- ruthenium dioxide–SiGe(001) interface: ML-r²SCAN interface energy -3.71 J/m²
- SrTi(BS₃)₂ in R-3, rhombohedral: ML-r²SCAN (remark: without LO-TO splitting) highest zone-center phonon frequency 805 cm-1